Properties predicted by machine learning for real and hypothetical materials (not calculations):

ML-DFT-r2SCAN gives LuNiSb (F-43m) a compression modulus of 105 GPa.
ML-r²SCAN+rVV10 with HSE06 band edges gives Cu(001) on CaF2(110) (fluorite structure) an n-type Schottky barrier height of 4.24 eV.
ML-r²SCAN+rVV10 gives Cs2H2Cl3F (Fmm2) a predicted band-gap energy of 5.77 eV.
ML-DFT-r2SCAN gives DyFe2O4Br (P4/mmm) (at 300 K) a lattice thermal conductivity κ_pure of isotopically pure material of 7.3 W m-1 K-1.
ML-r²SCAN+rVV10 gives amorphous AlSiOxNy (Al:Si = 67:33, O:N = 84:16) (remark: a learned potential made the glass) a ρ of 2.94 g/cm^3.
ML-r²SCAN+rVV10 with HSE06 band edges gives an Y (0001) contact to ML MoS2 (remark: this method failed a lab check) an n-type Schottky barrier height of 0.53 eV.
ML-r²SCAN+rVV10 with HSE06 band edges predicts that a Ge dopant on an In site (Ge_{In}) in InAl2Sb3 (Cc) (remark: further charges may be stable) has a charge-state transition level (+1/0) referenced to the VBM of 1.12 eV.
ML-DFT-r2SCAN predicts that the (112) surface plane of BaMg2WN4 (I-42m) has a γ_surf of 1.30 J m-2.
ML-r²SCAN+rVV10 gives the (101) surface of NaGeTeAuS2 (P21/c) an IP of 5.36 eV.
ML-r²SCAN+rVV10 with HSE06 band edges gives the cubic GaN (110)/orthorhombic BaTiO3 (100) interface a VBM of GaN relative to BaTiO3 of 1.24 eV.
ML-HSE06 with spin-orbit coupling gives LiAlSnS4 (I-4) a predicted band-gap energy of 3.54 eV.
ML-DFT-r2SCAN gives CoSc10AcTa2Nb10O48 (P1) a predicted band-gap energy of 1.58 eV.
ML-r²SCAN with HSE06's shift gives amorphous Ti0.57Nb0.37Ta0.06O2.215 (remark: a learned potential made the glass; this method failed a lab check) a predicted optical band gap E_g from the Tauc plot of 4.07 eV.
ML-HSE06+D3 predicts that KNbLa2O6 (Pmn21) has a predicted band-gap energy of 5.07 eV.
ML-DFT-r2SCAN predicts that Sb2Mo2SeS (Amm2) has an electrical resistivity at 300 K of 81 micro-ohm cm.
ML-r²SCAN on a learned potential's paths gives Se vacancy (v_{Se}) diffusion in V5Se8 (C2/m) (ion charge: -2, path: the easiest) a migration energy of 1.29 eV.
ML-r²SCAN with HSE06 band edges predicts that Mn on Cu's site in CuGaS2 (I-42d) (remark: further charges may be stable) has a charge-state transition level (+1/0) referenced to the VBM of 2.06 eV.
ML-r²SCAN+rVV10 predicts that bilayer FeSi2N2Te2 (remark: this method failed a lab check) has a work of separation W_sep of 0.299 J m-2.
ML-DFT-r2SCAN predicts that the (100) surface of CuIn3Si2 (C2/m) has an E_vac − E_F of 4.17 eV.
ML-r²SCAN+rVV10 gives C13H12Br2N4OPb (P-1) an effective mass of electrons of 4.6 m₀.
ML-r²SCAN+rVV10 predicts that two-layer MnPS3 (remark: this method failed a lab check) has a work of separation W_sep of 0.247 J m-2.
ML-r²SCAN+rVV10 gives CsMgInCl6 (P312) an effective mass of electrons of 0.93 m₀.
ML-r²SCAN with HSE06's shift gives amorphous Ta0.34Ge0.25Sb0.04Se0.37 (remark: a learned potential made the glass; this method failed a lab check) a predicted optical band gap E_g from the Tauc plot of 1.86 eV.
ML-DFT-r2SCAN gives Tc5Si3 (P4/mmm) a compression modulus of 284 GPa.